Estimates for ideal, clean interfaces

When Pt(001)/Ta₂O₅(110) (B-type pentoxide type) is calculated with surrogate r2SCAN+rVV10 (remark: this method failed a lab check: a work of adhesion's change between two substrates), the ideal work of separation is 1.2 J/m^2. We ran surrogate r2SCAN+rVV10 on Pm-3m Cu3Au(111) on P63/mmc MgMoN2(10-10) (remark: this method failed a lab check: work of separation) and found that its ideal work of separation is 1.69 J/m^2. We ran surrogate r2SCAN+rVV10 on Cu(100) on top of Ba₂Bi₂O₅(100) (remark: this method failed a lab check: work of separation) and found that its ideal work of separation is 1.02 J/m^2. We ran surrogate r2SCAN+rVV10 on WP₂(010) on top of LaRh(010) and found that its ideal work of separation is 2.41 J/m^2. When IrSi(011) on top of SrO(100) is calculated with surrogate r2SCAN+rVV10 (remark: this method failed a lab check: work of separation), the ideal work of separation is 1.76 J/m^2. We ran surrogate r2SCAN+rVV10 on ZrGe₂(021) on top of InGaAs₂(100) [zincblende (110)] (remark: this method failed a lab check: work of separation) and found that its ideal work of separation is 0.99 J/m^2. We ran surrogate r2SCAN+rVV10 on SiGe(110) on top of K₂O(111) and found that its ideal work of separation is 0.46 J/m^2. When In(110) on top of SrHfO₃(010) is calculated with surrogate r2SCAN+rVV10 (remark: this method failed a lab check: work of separation), the ideal work of separation is 0.7 J/m^2. When ThNi₂(10-10) on top of CoSi(100) is calculated with surrogate r2SCAN+rVV10, the ideal work of separation is 3.85 J/m^2. When Cmce P(010) on R-3m RbLuO2(10-14) is calculated with surrogate r2SCAN+rVV10, the ideal work of separation is 0.44 J/m^2. When CuZn(110) on MoO2(010) (tugarinovite structure) is calculated with surrogate r2SCAN+rVV10 (remark: this method has passed no lab check, and failed one on pairs that react), the ideal work of separation is 0.9 J/m^2. We ran surrogate r2SCAN+rVV10 on P63/mmc AlTi4N3(0001) on Fd-3m ZrW2(111) and found that its ideal work of separation is 5.3 J/m^2. We ran surrogate r2SCAN+rVV10 on CuAl₂(211) on top of FeAl₆(001) and found that its ideal work of separation is 2.51 J/m^2. When PtGe(011) on top of Y₄C₅(100) is calculated with surrogate r2SCAN+rVV10, the ideal work of separation is 2.15 J/m^2. We ran surrogate r2SCAN+rVV10 on Pm-3m LuPd(110) on Fd-3m Si(111) (remark: this method failed a lab check: work of separation) and found that its ideal work of separation is 3.14 J/m^2. We ran surrogate r2SCAN+rVV10 on MoSi₂(001) on top of Cr(110) and found that its ideal work of separation is 3.8 J/m^2. We ran surrogate r2SCAN+rVV10 on Pm-3m TiIr3(111) on R-3m As(0001) and found that its ideal work of separation is 2.38 J/m^2. We ran surrogate r2SCAN+rVV10 on P4/mmm NbIr(100) on P4/mmm Ba2Nb5O9(001) and found that its ideal work of separation is 2.62 J/m^2. When Ca₂Si(011) on top of BaCu₄S₃(010) is calculated with surrogate r2SCAN+rVV10, the ideal work of separation is 1.13 J/m^2. When Mo(100) on top of SrTl(100) is calculated with surrogate r2SCAN+rVV10, the ideal work of separation is 2.53 J/m^2. We ran surrogate r2SCAN+rVV10 on Sn(100)/BaO(110) (rock salt type) (remark: this method failed a lab check: a work of adhesion's change between two substrates) and found that its ideal work of separation is 1.02 J/m^2. We ran surrogate r2SCAN+rVV10 on TiC(100) on top of ZnTe(100) (remark: this method failed a lab check: work of separation) and found that its ideal work of separation is 0.94 J/m^2. We ran surrogate r2SCAN+rVV10 on TiH₂(101) on top of Se(10-10) (remark: this method failed a lab check: work of separation) and found that its ideal work of separation is 1.3 J/m^2. When P21/m Pt6Si5(001) on P42/mnm Ti2N(110) is calculated with surrogate r2SCAN+rVV10, the ideal work of separation is 4.63 J/m^2. When Cu₂O(110) on top of CuInSe₂(110) is calculated with surrogate r2SCAN+rVV10, the ideal work of separation is 1.28 J/m^2. We ran surrogate r2SCAN+rVV10 on Ta₄N₅(001) on top of SnTe(100) (remark: this method failed a lab check: work of separation) and found that its ideal work of separation is 1.16 J/m^2. When ZnAl₂Se₄(001) on top of Ba₂NF(10-14) is calculated with surrogate r2SCAN+rVV10, the ideal work of separation is 1.57 J/m^2. When MgAl₂C₂(0001) on top of MgAl₂O₄(111) is calculated with surrogate r2SCAN+rVV10, the ideal work of separation is 2.02 J/m^2. We ran surrogate r2SCAN+rVV10 on Pa-3 PdSb2(100) on P4/mmm TiAl(001) and found that its ideal work of separation is 3.09 J/m^2. When TaGe₂(10-10) on top of Nb₅Se₄(100) is calculated with surrogate r2SCAN+rVV10, the ideal work of separation is 1.34 J/m^2. We ran surrogate r2SCAN+rVV10 on KBrO₃(11-20) on top of BaCu₂S₂(100) and found that its ideal work of separation is 0.7 J/m^2. We ran surrogate r2SCAN+rVV10 on NiSi₂(110) on top of PtTe(0001) and found that its ideal work of separation is 0.71 J/m^2.